Surrogate-model predictions

| Formula | Symmetry | System | Functional | Remark | Result |
|---|---|---|---|---|---|
| β-Ga₂O₃ | C2/m | Zn_Ga-Oᵢ associate | surrogate HSE06 | - | complex binding energy for Fermi level at the host's own trapped hole's level (energy released on pairing) 0.43 eV |
| c-Si | - | Ag_Si-Ge_Si associate | estimated HSE06 | shallow levels aren't counted | acceptor ionization energy (-/0) 0.79 eV |
| 4H-SiC | P6₃mc | Ti_C-W_Si associate | ML-predicted HSE06 | shallow levels aren't counted | (0/+) thermodynamic transition level above the valence band edge 2 eV |
| ZB GaAs | - | V_Ga-Coᵢ associate | ML-estimated HSE06 | - | complex binding energy for neutral defects (energy released on pairing) 2.04 eV |
| sinoite (Si₂N₂O) | - | Ga_O-V_Si associate | estimated HSE06 | shallow levels aren't counted | (+/2+) thermodynamic transition level above the valence band edge 1.46 eV |
| monoclinic HfO₂ | - | Nb_Hf-Hfᵢ associate | surrogate HSE06 | - | complex binding energy for neutral defects (energy released on pairing) 1.65 eV |
| zinc-blende ZnS | - | Al_Zn-Mnᵢ associate | ML-HSE06 | shallow levels aren't counted | (+/2+) thermodynamic transition level above the valence band edge 2.09 eV |
| cubic Y₂O₃ | Ia3̄ | Hf atom occupying an Y lattice site complexed with vanadium at an interstitial site | ML-predicted HSE06 | shallow levels aren't counted | (2+/3+) thermodynamic transition level above the valence band edge 3.04 eV |
| wurtzite AlN | P6₃mc | Na_Al-V_N associate | ML-HSE06 | - | complex binding energy for E_F at the CBM (energy released on pairing) 0.35 eV |
| MgO | Fm3̄m | Sb_Mg-Se_O associate | estimated HSE06 | shallow levels aren't counted | (-/+) thermodynamic transition level above the valence band edge 5.38 eV |
| m-ZrO₂ | - | Cu_Zr-Kᵢ associate | surrogate HSE06 | - | complex binding energy for Cu_Zr[3-] + Kᵢ[+] → (Cu_Zr-Kᵢ)[2-] (energy released on pairing) 1.65 eV |
| tetragonal SnO | - | Mg_Sn-Si_Sn associate | ML-HSE06 | shallow levels aren't counted | (2-/0) thermodynamic transition level above the valence band edge 0.51 eV |